About these data: all values are estimated by a machine-learned model of the named method and are neither calculated nor measured. Some random noise has been added.

The entry for a Te–Co defect pair (Te_Ge–Co_i) in Ge records the estimated HSE06 association energy for neutral pair from neutral constituents (energy cost of separating the pair) as 0.6 eV.
This section concerns K(110) on YB6(111) with S at a dose of 1.2e15 cm^-2 where the two meet (remark: this method has passed no lab check, and failed one on pairs that react), whose impurity-modified work of separation in estimated r²SCAN+rVV10 is 0.78 J m⁻².
What does estimated HSE06 give for the interstitial trapping energy of C at an interstitial site bound to a cluster of one Si substituted next to a vacancy in diamond-cubic Ge (Fd-3m, No. 227) (remark: all defects neutral)? 5.0 eV.
Modelling the Cu(001)/TiN(001) junction incorporating an amount of O equivalent to 2/3 ML (remark: not checked against measurements) with estimated r2SCAN, one finds that the impurity-modified work of separation is about 1.6 J m⁻².
Our estimated HSE06 estimate of the association energy (positive means attraction) for neutral pair from neutral constituents for interstitial C paired with interstitial S in alpha-quartz O<sub>2</sub>Si is about 2.41 eV.
Applied to a nitrogen–gold defect pair (N_Si–Au_Si) in diamond cubic silicon, estimated HSE06 gives the binding energy E_b (neutral defects, > 0 is attractive) as 1.89 eV.
